Approximate values from a learned model for possibly hypothetical materials.

With ML-DFT-r2SCAN, we obtain for a-In₀.₆₇Si₀.₁₈Sn₀.₁₅O₁.₆₇ (remark: a learned potential made the glass) a total dielectric constant (electronic + ionic) of 14.

With ML-DFT-r2SCAN, we obtain for a dilute Ir solute in Ag (Fm-3m) a heat of solution with respect to the pure elemental solute of 1.6 eV.

Calculations on CaAg2GeTe4 (I-42m) (temperature: 300) with ML-DFT-r2SCAN yield an isotope-pure κph at room temperature, averaged over directions (BTE, r2SCAN) of 0.4 W/m·K.

With ML-DFT-r2SCAN, we obtain for Ni₀.₈₃Zr₀.₁₇ metallic glass (remark: a learned potential made the glass) a mass per unit volume of 8.6 g/cm3.

Calculations on a dilute Ta solute in Te (Fm-3m) with ML-DFT-r2SCAN yield a heat of solution with respect to the pure elemental solute of -0.1 eV.

Calculations on Fe₀.₇₉Ta₀.₁C₀.₀₇Co₀.₀₄ metallic glass with ML-DFT-r2SCAN (remark: a learned potential made the glass; the modulus is about 15% above a fully relaxed glass's) yield an E of 152 GPa.

Calculations on Bi₄SiSe₇(01-11) surface (P-3m1, #164) (from the bulk band edges) with ML-DFT-HSE06 yield an IP of 5.0 eV.

Calculations on amorphous Si45Sb15S40 with ML-r²SCAN+D3 (remark: a learned potential made the glass) yield an estimated electronic gap not counting tail states of 1.7 eV.

With ML-DFT-r2SCAN, we obtain for NiPtPb₂(0001) surface (P-3m1, #164) a r²SCAN adsorption energy of OOH of 3.6 eV.

Calculations on KTmZrSe4 (P-1) with ML-r²SCAN+rVV10 (remark: 4f levels left out) yield an estimated Eg of 1.4 eV.

With ML-DFT-r2SCAN, we obtain for K₂CuAsSe₄(110) surface (Fddd, #70) a specific surface energy of 0.2 J m-2.

With ML-r²SCAN+rVV10, we obtain for a-Sn₀.₆₂Zn₀.₂₃Ga₀.₀₈Hf₀.₀₇O₁.₇₃ (remark: a learned potential made the glass) an E of 125 GPa.